Surrogate-model predictions

| crystal | method | remark | work of separation [J/m²] |
|---|---|---|---|
| Bi$_2$TeO$_5$(100) covered by ilmenite-type CaSnO$_3$(10$\bar{1}$4) | ML-r2SCAN+rVV10 | - | 0.82 |
| Cmcm Nb2B3(010) on Pnma SrGd2O4(100) | ML-r2SCAN+rVV10 | this method failed a lab check: work of separation | 1.48 |
| Zr$_5$Ge$_3$(10$\bar{1}$0) covered by Na(100) | ML-r2SCAN+rVV10 | - | 1.12 |
| Ge$_4$As$_2$Te$_7$(0001) covered by BaNb$_4$O$_6$(001) | ML-r2SCAN+rVV10 | this method failed a lab check: work of separation | 0.7 |